Properties predicted by machine learning for possibly hypothetical materials

[an ML model of a learned potential] amorphous Sc58Ge32Y10 oxide: ρ = 4.03 g/cm3
[an ML model of the study of a defect (r²SCAN, against HSE06's band edges)] Al2GeTe [I-42d], Si on Al's site (remark: further charges may be stable): defect formation enthalpy at mid-gap EF under the growth conditions most favourable to the defect = 1.26 eV